Approximate values from a learned model (not first-principles results):

amorphous Al$_{0.38}$Hf$_{0.33}$Si$_{0.29}$O$_x$N$_y$ (N/(N+O) = 0.11) by ML-r2SCAN+rVV10 (remark: a learned potential made the glass) → volumetric mass density 5.31 g/cc
amorphous Ga$_9$Ge$_{16}$Se$_{75}$ by ML-r2SCAN+rVV10 (remark: a learned potential made the glass) → volumetric mass density 4.29 g/cc
amorphous Y48S32Ti20 oxynitride with 18% N by ML-r2SCAN+rVV10 (remark: a learned potential made the glass) → volumetric mass density 4.42 g/cc
amorphous Y$_{0.83}$P$_{0.17}$O$_x$N$_y$ (N/(N+O) = 0.07) by ML-r2SCAN+rVV10 (remark: a learned potential made the glass) → volumetric mass density 4.81 g/cc
amorphous Si$_{0.71}$Al$_{0.15}$Ti$_{0.14}$O$_{1.925}$ by ML-r2SCAN+rVV10 (remark: a learned potential made the glass) → volumetric mass density 2.43 g/cc
amorphous Si$_{0.56}$Ba$_{0.27}$La$_{0.17}$O$_{1.645}$ by ML-r2SCAN+rVV10 (remark: a learned potential made the glass) → volumetric mass density 4.16 g/cc
amorphous As$_{13}$S$_{39}$Te$_{33}$Zn$_{15}$ by ML-r2SCAN+rVV10 (remark: a learned potential made the glass) → volumetric mass density 4.33 g/cc
amorphous Li58Al42 oxide by ML-r2SCAN+rVV10 (remark: a learned potential made the glass) → volumetric mass density 2.56 g/cc
amorphous Ni$_{0.9}$N$_{0.1}$ by ML-r2SCAN meta-GGA (remark: a learned potential made the glass) → volumetric mass density 8.58 g/cc
amorphous Zr70Ta23Al7 oxide by ML-r2SCAN+rVV10 (remark: a learned potential made the glass) → volumetric mass density 6.08 g/cc
amorphous Ga$_{16}$Ge$_{55}$Se$_{29}$ by ML-r2SCAN+rVV10 (remark: a learned potential made the glass) → volumetric mass density 5.05 g/cc
amorphous Ge$_{31}$S$_{57}$Te$_{12}$ by ML-r2SCAN+rVV10 (remark: a learned potential made the glass) → volumetric mass density 3.16 g/cc
amorphous B58Mg26Si10P6 oxide by ML-r2SCAN+rVV10 (remark: a learned potential made the glass) → volumetric mass density 2.29 g/cc
amorphous Si$_{0.47}$Ta$_{0.22}$Ca$_{0.2}$B$_{0.11}$O$_{1.855}$ by ML-r2SCAN+rVV10 (remark: a learned potential made the glass) → volumetric mass density 3.83 g/cc
amorphous Ta$_{0.52}$Y$_{0.45}$Sr$_{0.03}$O$_{2.005}$ by ML-r2SCAN+rVV10 (remark: a learned potential made the glass) → volumetric mass density 6.93 g/cc
amorphous Si52In27Cu21 oxynitride with 42% N by ML-r2SCAN+rVV10 (remark: a learned potential made the glass) → volumetric mass density 4.40 g/cc
amorphous Si85B15 oxynitride with 39% N by ML-r2SCAN+rVV10 (remark: a learned potential made the glass) → volumetric mass density 2.49 g/cc
amorphous Si94Ba6 oxynitride with 71% N by ML-r2SCAN+rVV10 (remark: a learned potential made the glass) → volumetric mass density 3.10 g/cc
amorphous Ta51Ti34Ge15 oxide by ML-r2SCAN+rVV10 (remark: a learned potential made the glass) → volumetric mass density 6.01 g/cc
a-Al$_{0.53}$Zr$_{0.41}$Ta$_{0.06}$O$_{1.76}$ by ML-r2SCAN+rVV10 (remark: a learned potential made the glass) → volumetric mass density 4.67 g/cc
amorphous Hf42Zr38Sc20 oxynitride with 29% N by ML-r2SCAN+rVV10 (remark: a learned potential made the glass) → volumetric mass density 7.13 g/cc
amorphous Fe75B12Ti13 by ML-r2SCAN meta-GGA (remark: a learned potential made the glass) → volumetric mass density 7.01 g/cc
amorphous Si76Ir24 oxide by ML-r2SCAN+rVV10 (remark: a learned potential made the glass) → volumetric mass density 3.42 g/cc
amorphous Si65Ni23Ge12 oxide by ML-r2SCAN+rVV10 (remark: a learned potential made the glass) → volumetric mass density 2.79 g/cc